Predictions of a model fitted to DFT for materials that may not exist

Q: What does ML-r2SCAN give for Cu2AlSe2S (space group Cc, monoclinic)?
A: The formation energy from the elements is -0.6 eV atom⁻¹.

Task: estimate the ML-r2SCAN+rVV10 result for UH12C8O6 (space group P-1, triclinic).
Answer: formation energy from the elements -0.8 eV atom⁻¹

Task: estimate the ML-r2SCAN+U result for Pb4Cu3ReO12 (space group I4/mmm).
Answer: formation energy from the elements -1.2 eV atom⁻¹

Task: estimate the ML-r2SCAN result for Cu4AuSi (space group Imma).
Answer: formation energy from the elements 0.0 eV atom⁻¹

Q: What does ML-r2SCAN give for Hf2CsGaN (space group P4/mmm)?
A: The formation energy from the elements is -0.6 eV atom⁻¹.

Q: What does ML-r2SCAN give for Sc7Nb12V2ZnSn3 (space group Cmmm)?
A: The formation energy from the elements is -0.2 eV atom⁻¹.

Task: estimate the ML-r2SCAN result for Pd7AsP2 (space group I4/mmm).
Answer: formation energy from the elements -0.4 eV atom⁻¹

Task: estimate the ML-HSE06 result for Ba3Al2Po6 (space group R-3c, rhombohedral).
Answer: formation energy from the elements -1.1 eV atom⁻¹